| compound | space group | functional | result |
|---|---|---|---|
| Rb$_{2}$ThCl$_{6}$ | Fm$\bar{3}$m, cubic | ML-r²SCAN shifted to the HSE06 gap+SOC | refractive index at long wavelengths 1.68 |
| Nd$_{2}$Tl | P6$_{3}$/mmc, hexagonal | ML-r2SCAN | colour CIELAB (L*) 75.6 |
| Hf$_{21}$Ti$_{7}$MnV$_{4}$Ru$_{33}$ | Pmmm, orthorhombic | ML-r2SCAN | lowest plasmon 12.7 eV |
| Ta$_{2}$V$_{3}$CuF$_{27}$ | P$\bar{1}$, triclinic | ML-r²SCAN+rVV10 and HSE06 | strongest infrared line 624 cm-1 |
| ScCrAs2O6 | P1 | ML-r²SCAN+U shifted to the HSE06 gap | direct absorption at 589 nm 0.0 per μm |
| Sc$_{3}$CO$_{2}$ | C2/m, monoclinic | ML-r2SCAN | net magnetic moment 0.000 μB per atom |
| Sc$_{14}$TaGa$_{4}$Ge$_{4}$ | P6mm, hexagonal | ML-r2SCAN | interband ε2 (1.5 eV) 26.4 |
| Ca6Zr7Re(BO3)14 | C2/c | ML-r2SCAN | magnetisation 0.032 T |
| Li$_{6}$O(AsO$_{4}$)Cl | F$\bar{4}$3m, cubic | ML-r2SCAN | predicted gap slope with log volume -4.18 eV |
| AlCrSbO6 | P-421m, #113 | ML-r2SCAN | Curie Weiss temperature 15 K |
| Cs2CdZn2O4 | P21/c | ML-r²SCAN+SOC | conduction spin splitting coefficient α 0.0000 eV Å |
| Bi2Cu4Ge2S5 | I4/mmm | ML-r2SCAN | size of the spin polarisation at Fermi level 2.5 % |